Approximate values: calculated results with some random noise added.

When a pair made of a N substitutional on O and a Mg substitutional on Al in θ-Al<sub>2</sub>O<sub>3</sub> (C2/m, monoclinic) is treated with approximate hybrid DFT (HSE06), the binding energy (positive if they attract) (between neutral defects) is about 0.75 eV.
In the case of the interface of Ge<sub>0.4375</sub>Si<sub>0.5625</sub> with Sn<sub>0.09375</sub>Si<sub>0.90625</sub> (substrate: Si(001)), the hole barrier from the first layer into the second from approximate HSE06 with spin–orbit coupling is 0.07 eV.
The metastable transition level below conduction band (+6/+5) that approximate hybrid DFT (HSE06) assigns to N on O's site next to a vacancy of O in bixbyite In2O3 (Ia-3) (remark: the host may rearrange around N_O–v_O(+6); N_O–v_O(+6) may not be converged) is 2.09 eV.
The approximate hybrid DFT (HSE06) functional places the binding energy (positive if they attract) (Fermi level at the conduction band's bottom) for a pair made of a Ge substitutional on Si and a F substitutional on O in α-quartz SiO<sub>2</sub> (P3<sub>2</sub>21, trigonal) at 1.11 eV.
Next is the Cu Σ9(221) GB with two C interstitials (sites 2 and 3) and one substitutional C atom (large-volume site), where approximate r2SCAN (Ansatz, relaxing) puts the segregation energy per defect at about -1.24 eV.
The approximate DFT (r2SCAN) value of the segregation energy (from the interior of In0.5Ga0.5As) for a substitutional C impurity (As or P site) at the In<sub>0.5</sub>Ga<sub>0.5</sub>As/InP(001) interface (incorporated dose: 1.43x10^14 at/cm2) is 0.1 eV.
Within approximate DFT (r2SCAN), the partition energy (inside In0.5Ga0.5As less inside InP) for a substitutional Sb impurity (As or P site) at the In<sub>0.5</sub>Ga<sub>0.5</sub>As/InP(001) interface (incorporated dose: 1.43x10^14 at/cm2) comes to -0.1 eV.
For Al on Si's site next to Al on Si's site in HfSiO4 (I41/amd), we find the approximate hybrid DFT (HSE06) metastable transition level below conduction band (-1/-2) to be 6.31 eV.
Turning to a crystalline HfYC<sub>2</sub> electrode on amorphous ZrO<sub>2</sub>, interfacial oxygen 2 nm⁻² (remark: a learned potential made the glass), the approximate DFT (r2SCAN) unrelaxed work of separation amounts to about 4.9 J/m².
Note on a pair made of a Hf substitutional on Al and a C substitutional on N in AlN: binding energy (positive if they attract) (between neutral defects) with approximate hybrid DFT (HSE06) is 4.44 eV.
For a system consisting of the wurtz-stannite Cu<sub>2</sub>CdSiS<sub>4</sub>(010)/GaSe(0001) (P6<sub>3</sub>/mmc) heterojunction, the approximate r2SCAN+rVV10 with HSE06 band edges conduction offset (film less substrate) is 0.3 eV.
The entry for a pair made of a N substitutional on O and a N substitutional on O in cubic Y<sub>2</sub>O<sub>3</sub> (Ia-3, cubic) records the approximate hybrid DFT (HSE06) metastable transition level above valence band (0/-1) as about 3.23 eV.
